Machine-learning estimates, not calculations

ML-r²SCAN+rVV10 run on P6/mmm VB2(10-12) on Pm-3m SrMg(110) finished: work per unit area to separate the interface into two free surfaces = 2.22 J m⁻²
ML-r²SCAN+rVV10 run on orthorhombic copper germanium telluride (101) deposited on cubic barium fluoride (111) (remark: this method failed a lab check: work of separation) finished: work per unit area to separate the interface into two free surfaces = 0.32 J m⁻²
ML-r²SCAN+rVV10 run on tetragonal InGaAs2 (100) [zincblende (110)] deposited on orthorhombic Y3TaO7 (100) finished: work per unit area to separate the interface into two free surfaces = 0.87 J m⁻²
ML-r²SCAN+rVV10 run on B2 HoHg (100) deposited on rhombohedral antimony (0001) finished: work per unit area to separate the interface into two free surfaces = 1.96 J m⁻²
ML-r²SCAN+rVV10 run on P6/mmm FeSn(0001) on P63/mmc WSe2(0001) (remark: this method failed a lab check: work of separation) finished: work per unit area to separate the interface into two free surfaces = 0.36 J m⁻²
ML-r²SCAN+rVV10 run on orthorhombic IrGe (001) deposited on tetragonal yttrium tetraboride (100) finished: work per unit area to separate the interface into two free surfaces = 2.67 J m⁻²
ML-r²SCAN+rVV10 run on lanthanum (111)/tungsten carbide-structured molybdenum monocarbide (10−11) (remark: this method has passed no lab check, and failed one on pairs that react) finished: reversible work per unit area to separate the interface into two free surfaces = 3.03 J m⁻²
ML-r²SCAN+rVV10 run on body-centered cubic tantalum (100) deposited on tetragonal barium titanate (100) (remark: this method failed a lab check: work of separation) finished: work per unit area to separate the interface into two free surfaces = 3.03 J m⁻²
ML-r²SCAN+rVV10 run on orthorhombic Ir3Si4 (100) deposited on cubic LuRh2 (100) finished: work per unit area to separate the interface into two free surfaces = 4.05 J m⁻²
ML-r²SCAN+rVV10 run on ζ-Fe2N-type divanadium carbide (110) deposited on tetragonal Ti5Te4 (110) finished: work per unit area to separate the interface into two free surfaces = 2.25 J m⁻²
ML-r²SCAN+rVV10 run on P42/mnm RuO2(101) on P312 SrGeTeO6(11-20) (remark: this method failed a lab check: work of separation) finished: work per unit area to separate the interface into two free surfaces = 1.42 J m⁻²
ML-r²SCAN+rVV10 run on F-43m TmNiSb(110) on Cmcm La3TaO7(001) finished: work per unit area to separate the interface into two free surfaces = 1.49 J m⁻²